Estimated by a model fitted to DFT

estimated HSE06 run on β-Ga2O3, phosphorus on the gallium site next to a chromium interstitial (remark: shallow levels aren't counted) finished: transition level for +1/0 relative to the VBM = 3.75 eV